Neural-network predictions (not calculations).

ML-HSE06 + spin-orbit coupling predicts that the InP0.0625Sb0.9375/CdSe0.375Te0.625 interface (substrate: CdTe(001)) (remark: this method failed a lab check) has a ΔEc (CdSe0.375Te0.625 relative to InP0.0625Sb0.9375) of 0.19 eV.
ML-HSE06 + spin-orbit coupling gives the InP/In0.6875Ga0.3125As0.5Sb0.5 interface (substrate: GaSb(001)) (remark: this method failed a lab check) a ΔEc (In0.6875Ga0.3125As0.5Sb0.5 relative to InP) of -0.14 eV.
ML-HSE06 + spin-orbit coupling predicts that the In0.1875Al0.6875Ga0.125P/In0.25Al0.75P interface (substrate: AlAs0.4375P0.5625(110)) (remark: this method failed a lab check) has a ΔEc (In0.25Al0.75P relative to In0.1875Al0.6875Ga0.125P) of -0.05 eV.
ML-HSE06 + spin-orbit coupling gives InAs0.75Sb0.25/Cd0.875Mg0.125Se on MgSe0.375Te0.625(001) (remark: this method failed a lab check) a ΔEc (Cd0.875Mg0.125Se relative to InAs0.75Sb0.25) of 0.42 eV.
ML-HSE06 + spin-orbit coupling gives the In0.4375Al0.125Ga0.4375P/In0.3125Al0.6875As0.625P0.375 interface (substrate: InP(001)) (remark: this method failed a lab check) a ΔEc (In0.3125Al0.6875As0.625P0.375 relative to In0.4375Al0.125Ga0.4375P) of 0.09 eV.
ML-HSE06 + spin-orbit coupling predicts that the Zn0.8125Cd0.1875S0.625Se0.375/AlAs0.625P0.375 interface (substrate: GaAs(001)) (remark: this method failed a lab check) has a ΔEc (AlAs0.625P0.375 relative to Zn0.8125Cd0.1875S0.625Se0.375) of 0.10 eV.
ML-HSE06 + spin-orbit coupling gives the Ge0.875Sn0.125/Si0.5Ge0.5 interface (substrate: Si0.75Ge0.25(110)) (remark: this method failed a lab check) a ΔEc (Si0.5Ge0.5 relative to Ge0.875Sn0.125) of 0.20 eV.
ML-HSE06 + spin-orbit coupling predicts that the In0.8125Ga0.1875As0.375P0.625/InAs0.625P0.375 interface (substrate: InP(001)) (remark: this method failed a lab check) has a ΔEc (InAs0.625P0.375 relative to In0.8125Ga0.1875As0.375P0.625) of -0.16 eV.
ML-HSE06 + spin-orbit coupling gives the In0.4375Al0.25Ga0.3125As0.375P0.625/In0.375Al0.625P interface (substrate: GaAs(001)) (remark: this method failed a lab check) a ΔEc (In0.375Al0.625P relative to In0.4375Al0.25Ga0.3125As0.375P0.625) of -0.15 eV.
ML-HSE06 + spin-orbit coupling predicts that the InAs/Al0.3125Ga0.6875As interface (substrate: GaAs0.875P0.125(001)) (remark: this method failed a lab check) has a ΔEc (Al0.3125Ga0.6875As relative to InAs) of 0.86 eV.
ML-HSE06 + spin-orbit coupling predicts that the Zn0.25Cd0.75Se/ZnSe0.5Te0.5 interface (substrate: InP(001)) (remark: this method failed a lab check) has a ΔEc (ZnSe0.5Te0.5 relative to Zn0.25Cd0.75Se) of 0.92 eV.
ML-HSE06 + spin-orbit coupling predicts that InAs0.9375Sb0.0625/In0.5Al0.5As0.5Sb0.5 on InP(001) (remark: this method failed a lab check) has a ΔEc (In0.5Al0.5As0.5Sb0.5 relative to InAs0.9375Sb0.0625) of 0.98 eV.
ML-HSE06 + spin-orbit coupling gives Hg0.5Cd0.5S/In0.5625Al0.4375As on GaSb(110) (remark: this method failed a lab check) a ΔEc (In0.5625Al0.4375As relative to Hg0.5Cd0.5S) of 0.57 eV.
ML-HSE06 + spin-orbit coupling gives the In0.4375Ga0.5625As/AlAs0.4375Sb0.5625 interface (substrate: Al0.4375Ga0.5625As(001)) (remark: this method failed a lab check) a ΔEc (AlAs0.4375Sb0.5625 relative to In0.4375Ga0.5625As) of 0.39 eV.
ML-HSE06 + spin-orbit coupling gives the Zn0.25Mg0.75S/AlP interface (substrate: GaAs(110)) (remark: this method failed a lab check) a ΔEc (AlP relative to Zn0.25Mg0.75S) of -0.36 eV.
ML-HSE06 + spin-orbit coupling gives the Si0.8125Ge0.1875/In0.625Ga0.375P interface (substrate: Ge(110)) (remark: this method failed a lab check) a ΔEc (In0.625Ga0.375P relative to Si0.8125Ge0.1875) of 0.36 eV.